Rough figures, taken from calculations and perturbed at random

wurtzite AlN in P63mc, Ga on Al's site next to Ge on Al's site
functional: approximate HSE06
binding energy (positive if they attract) (Fermi level at mid-gap): -0.29 eV

4H-silicon carbide, Ga-Ge pair (GaSi–GeSi)
functional: approximate HSE06
binding energy (positive if they attract) (Fermi level at mid-gap): 0.34 eV

zinc-blende GaAs in F-43m, Ga on As's site next to Si on As's site
functional: approximate HSE06
binding energy (positive if they attract) (Ga_As(+1) + Si_As(-1) + h⁺ → Ga_As–Si_As(+1)): 0.3 eV

cubic diamond (carbon), As-Si pair (AsC–SiC)
functional: approximate HSE06
binding energy (positive if they attract) (between neutral defects): -2.43 eV

tungstenite (tungsten disulfide) in No. 194, C-C pair (CS–CS)
functional: approximate HSE06
binding energy (positive if they attract) (between neutral defects): 0.89 eV

cubic boron arsenide in No. 216, arsenic–boron divacancy (VAs–VB)
functional: approximate HSE06
remark: v_As–v_B can rearrange into a lower defect; v_As(-1) can rearrange into a lower defect
binding energy (positive if they attract) (v_As(-1) + v_B(-2) → v_As–v_B(-3)): 1.8 eV

polar orthorhombic hafnium oxide in No. 29, Al-Sr pair (AlHf–SrHf)
functional: approximate HSE06
binding energy (positive if they attract) (Al_Hf(-1) + Sr_Hf(-2) → Al_Hf–Sr_Hf(-3)): 0.6 eV

zinc-blende cadmium telluride, P-vacancy pair (PTe–VCd)
functional: approximate HSE06
remark: the host may rearrange around P_Te–v_Cd(0); P_Te–v_Cd can rearrange into a lower defect
binding energy (positive if they attract) (between neutral defects): 0.58 eV

beta-gallium oxide in No. 12, Fe-N pair (FeGa–NO)
functional: approximate HSE06
remark: the host may rearrange around Fe_Ga–N_O(+4); Fe_Ga–N_O(+4) may not be converged
binding energy (positive if they attract) (Fe_Ga(0) + N_O(+4) → Fe_Ga–N_O(+4)): -0.81 eV

IGZO in No. 10, Al-Hf pair (AlZn–HfIn), compositionally ordered alloy
functional: approximate HSE06
binding energy (positive if they attract) (between neutral defects): -0.66 eV

diamond-cubic Ge in Fd-3m, N on Ge's site next to a vacancy of Ge
functional: approximate HSE06
binding energy (positive if they attract) (N_Ge(-1) + v_Ge(-2) → N_Ge–v_Ge(-3)): 1.39 eV

fluorite calcium fluoride, O-Y pair (OF–YCa)
functional: approximate HSE06
remark: the host may rearrange around O_F–Y_Ca(-2); the host may rearrange around Y_Ca(-1)
binding energy (positive if they attract) (O_F(-1) + Y_Ca(-1) → O_F–Y_Ca(-2)): -0.28 eV